Ba4Ta6Tc5Pd4 in P4/mmm by ML-DFT-r2SCAN => resistivity times mean free path along best axis 17.3 ×10⁻¹⁶ Ω m²
Ni5Pd5SeS in P-62m by ML-DFT-r2SCAN => resistivity times mean free path along best axis 13.9 ×10⁻¹⁶ Ω m²
Ba6InSb2 in P-62m by ML-DFT-r2SCAN => resistivity times mean free path along best axis 68.8 ×10⁻¹⁶ Ω m²
Zr3SiSn2 in Cmmm by ML-DFT-r2SCAN => resistivity times mean free path along best axis 17.4 ×10⁻¹⁶ Ω m²
Sr3Mn3Al2V5Fe9 in Immm by ML-DFT-r2SCAN => resistivity times mean free path along best axis 19.5 ×10⁻¹⁶ Ω m²
In6Ga31As3Pt36 in P-6 by ML-DFT-r2SCAN => resistivity times mean free path along best axis 14.5 ×10⁻¹⁶ Ω m²
AsSb11 in P3m1 by ML-r2SCAN+rVV10 => resistivity times mean free path along best axis 96 ×10⁻¹⁶ Ω m²
AuTiCu4Al2 in P4/mmm by ML-DFT-r2SCAN => resistivity times mean free path along best axis 14.3 ×10⁻¹⁶ Ω m²
Hf2TiAlN in P4/mmm by ML-DFT-r2SCAN => resistivity times mean free path along best axis 35.6 ×10⁻¹⁶ Ω m²
W2NiCu in I4/mmm by ML-DFT-r2SCAN => resistivity times mean free path along best axis 7.7 ×10⁻¹⁶ Ω m²
La2Rh2In in Immm by ML-DFT-r2SCAN => resistivity times mean free path along best axis 12.9 ×10⁻¹⁶ Ω m²
NbPd4Os5 in P4/mmm by ML-DFT-r2SCAN => resistivity times mean free path along best axis 5.57 ×10⁻¹⁶ Ω m²
PdIrAl2 in Cmcm by ML-DFT-r2SCAN => resistivity times mean free path along best axis 10.4 ×10⁻¹⁶ Ω m²
Zr3AlB in Cmcm by ML-DFT-r2SCAN => resistivity times mean free path along best axis 8.4 ×10⁻¹⁶ Ω m²
Zr2Cu4GaPd in P-3m1 by ML-DFT-r2SCAN => resistivity times mean free path along best axis 13.9 ×10⁻¹⁶ Ω m²
La4Mg8Ga6Sn9 in P-1 by ML-DFT-r2SCAN => resistivity times mean free path along best axis 26.3 ×10⁻¹⁶ Ω m²